Rough figures, taken from calculations and perturbed at random.

Density functional theory with approximate r2SCAN meta-GGA puts the energy relative to the main interface site (in place of Al, in the first atomic layer of Al0.5Ga0.5As) for Cd_Al or Cd_Ga at the Al0.5Ga0.5As/GaAs(001) interface (1.56×10¹⁴ cm⁻²) at 0.0 eV.
Turning to B replacing Al, Ga or In at the interface of In0.5Al0.5As grown on (001) In0.5Ga0.5As (1.44×10¹⁴ cm⁻²), the approximate r2SCAN meta-GGA energy relative to the main interface site (in place of In, in the fourth atomic layer of In0.5Ga0.5As) amounts to about 0.06 eV.
Evaluating the energy relative to the main interface site (as an interstitial, in the interface) for Cl as an interstitial at the interface of InAs on GaSb(001) (1.33×10¹⁴ per cm²) with approximate r2SCAN meta-GGA gives about -0.03 eV.
Using approximate r2SCAN meta-GGA, we find that the energy relative to the main interface site (in place of Ga, in the interior of In0.25Ga0.75N) for Be_Ga or Be_In at the In0.25Ga0.75N/GaN(0001) interface (2.85×10¹⁴ cm⁻²) is about -0.14 eV.
Entry for B_Al or B_In at the In0.5Al0.5As/InP(001) interface (1.43×10¹⁴ cm⁻²): approximate HSE06 hybrid DFT energy relative to the main interface site (in place of Al, in the interior of In0.5Al0.5As) = 0.19 eV.
Q: What is the approximate r2SCAN meta-GGA energy relative to the main interface site (in place of Ge, in the second atomic layer of Si0.25Ge0.75) for N in place of Ge or Si at the interface of Ge on Si0.25Ge0.75(001) (1.59×10¹⁴ per cm²) (remark: another sort of site lies lower; the alloy is an ordered stand-in)? A: 0.0 eV.
Density functional theory with approximate HSE06 hybrid DFT puts the energy relative to the main interface site (as an interstitial, in the interface) for Li as an interstitial at the interface of Ge on Si(110) (1.59×10¹⁴ per cm²) at about -0.02 eV.
Note that the approximate r2SCAN meta-GGA energy relative to the main interface site (in place of P, in the fourth atomic layer of InP) for Bi_As or Bi_P at the In0.5Ga0.5As/InP(001) interface (1.43×10¹⁴ cm⁻²) is about 0.08 eV.
Estimated energy relative to the main interface site (in place of Si, in the interior of Si) for Ga in place of Ge or Si at the interface of Si on Si0.75Ge0.25(001) (1.66×10¹⁴ per cm²) (remark: the alloy is an ordered stand-in) (approximate r2SCAN meta-GGA): 0.17 eV.
Approximate r2SCAN meta-GGA puts the energy relative to the main interface site (in place of Ge, in the interior of Ge) for substitutional Bi on Ge or Si sites at the Ge/Si0.25Ge0.75(001) interface (1.59×10¹⁴ cm⁻²) (remark: the alloy is an ordered stand-in) at 0.03 eV.
We report the approximate r2SCAN meta-GGA energy relative to the main interface site (in place of Si, in the interior of Si) for C in place of Ge or Si at the interface of Si on Si0.75Ge0.25(001) (1.66×10¹⁴ per cm²) (remark: the alloy is an ordered stand-in) as 0.0 eV.
